Estimated by a model fitted to DFT

{"compound": "bixbyite indium oxide", "system": "C incorporated on the O sublattice complexed with Be incorporated on the In sublattice", "method": "estimated DFT-HSE06", "remark": "shallow levels aren't counted", "transition level above valence band (+5/+3) [eV]": 1.94}
{"compound": "rutile GeO2", "space_group": "P42/mnm", "system": "Br on O's site next to W on Ge's site", "method": "ML-DFT-HSE06", "binding energy (positive if they attract) (between neutral defects) [eV]": 0.31}
{"compound": "quartz (silica)", "space_group": "P3221", "system": "native Si interstitial complexed with Sc incorporated on the Si sublattice", "method": "estimated DFT-HSE06", "remark": "shallow levels aren't counted", "transition level above valence band (-1/-2) [eV]": 7.36}
{"compound": "monoclinic hafnium oxide", "system": "Si hopping between interstitial positions, 2- charge state", "method": "ML-DFT-r2SCAN", "migration barrier [eV]": 1.94}
{"compound": "zinc-blende gallium antimonide", "system": "Si hopping between interstitial positions, 2- charge state", "method": "ML-estimated DFT-HSE06", "migration barrier [eV]": 0.9}
{"compound": "A-type lanthanum oxide", "system": "Be interstitial defect complexed with Y incorporated on the La sublattice", "method": "estimated DFT-HSE06", "binding energy (positive if they attract) (Fermi level at mid-gap) [eV]": 0.3}
{"compound": "disilicon dinitride oxide", "space_group": "Cmc21", "system": "C interstitial defect complexed with Sn incorporated on the Si sublattice", "method": "ML-DFT-HSE06", "binding energy (positive if they attract) (Sn_Si(0) + C_i(+2) → Sn_Si–C_i(+2)) [eV]": 0.41}
{"compound": "2H-aluminum nitride", "system": "In incorporated on the Al sublattice complexed with C incorporated on the N sublattice", "method": "ML-predicted DFT-HSE06", "remark": "shallow levels aren't counted", "transition level above valence band (0/-1) [eV]": 1.88}
{"compound": "cubic scandium oxide", "system": "F interstitial defect complexed with a Cl interstitial defect", "method": "surrogate DFT-HSE06", "binding energy (positive if they attract) (between neutral defects) [eV]": 2.59}
{"compound": "β-gallium oxide", "system": "Mo incorporated on the Ga sublattice complexed with K incorporated on the Ga sublattice", "method": "estimated DFT-HSE06", "remark": "shallow levels aren't counted", "transition level above valence band (+3/+2) [eV]": 0.52}
{"compound": "α-Al2O3", "space_group": "R-3c", "system": "Al on O's site next to interstitial Cu", "method": "ML-predicted DFT-HSE06", "remark": "shallow levels aren't counted", "transition level above valence band (+6/+4) [eV]": 1.89}
{"compound": "IGZO", "space_group": "P2/m", "system": "Ta incorporated on the Ga sublattice complexed with a Ga-on-Zn antisite, ordered alloy", "method": "ML-DFT-HSE06", "binding energy (positive if they attract) (Ga_Zn(+1) + Ta_Ga(+2) → Ga_Zn–Ta_Ga(+3)) [eV]": -0.62}
{"compound": "sphalerite zinc selenide", "system": "Y incorporated on the Zn sublattice complexed with Y incorporated on the Zn sublattice", "method": "ML-estimated DFT-HSE06", "remark": "shallow levels aren't counted", "transition level below conduction band (+1/0) [eV]": 0.03}
{"compound": "wurtzite beryllium oxide", "system": "diffusion of the S_O-V_O complex, 2- charge state", "method": "ML-predicted DFT-r2SCAN", "migration barrier [eV]": 5.63}
{"compound": "beta-silicon nitride", "system": "Mg incorporated on the Si sublattice complexed with Fe incorporated on the Si sublattice", "method": "surrogate DFT-HSE06", "binding energy (positive if they attract) (Fe_Si(-2) + Mg_Si(-2) → Fe_Si–Mg_Si(-4)) [eV]": -1.99}
{"compound": "monoclinic zirconia", "space_group": "P21/c", "system": "Ge incorporated on the Zr sublattice complexed with B incorporated on the Zr sublattice", "method": "ML-estimated DFT-HSE06", "binding energy (positive if they attract) (B_Zr(+1) + Ge_Zr(0) → B_Zr–Ge_Zr(+1)) [eV]": 0.8}
{"compound": "zinc-blende gallium phosphide", "system": "diffusion of the Ca_Ga-V_Ga complex, 4- charge state", "method": "estimated DFT-r2SCAN", "migration barrier [eV]": 2.24}
{"compound": "zinc-blende Si0.5Ge0.5", "space_group": "F-43m", "system": "O interstitial defect complexed with Co incorporated on the Si sublattice, ordered alloy", "method": "ML-estimated DFT-HSE06", "binding energy (positive if they attract) (Co_Si(+1) + O_i(0) → Co_Si–O_i(+1)) [eV]": 0.35}
{"compound": "zinc-blende indium phosphide", "system": "Na interstitial defect complexed with Si incorporated on the In sublattice", "method": "estimated DFT-HSE06", "binding energy (positive if they attract) (Si_In(+1) + Na_i(+1) → Si_In–Na_i(+2)) [eV]": -0.4}
{"compound": "rhombohedral lithium tantalate", "system": "Pd hopping between interstitial positions, neutral charge state", "method": "estimated DFT-r2SCAN", "migration barrier [eV]": 0.79}
{"compound": "wurtzite zinc oxide", "system": "Mn interstitial defect complexed with Hf incorporated on the Zn sublattice", "method": "ML-predicted DFT-HSE06", "binding energy (positive if they attract) (Hf_Zn(+2) + Mn_i(0) → Hf_Zn–Mn_i(+2)) [eV]": 0.14}
{"compound": "rhombohedral LaAlO3", "space_group": "R-3c", "system": "Hf on Al's site next to Zr on La's site", "method": "estimated DFT-HSE06", "remark": "shallow levels aren't counted", "transition level above valence band (+2/+1) [eV]": 4.57}
{"compound": "bixbyite yttrium oxide", "system": "N incorporated on the O sublattice complexed with C incorporated on the O sublattice", "method": "ML-DFT-HSE06", "remark": "shallow levels aren't counted", "transition level above valence band (+1/0) [eV]": 3.79}
{"compound": "alpha-gallium nitride", "system": "H interstitial defect complexed with Hf incorporated on the Ga sublattice", "method": "ML-estimated DFT-HSE06", "binding energy (positive if they attract) (Fermi level at mid-gap) [eV]": -0.27}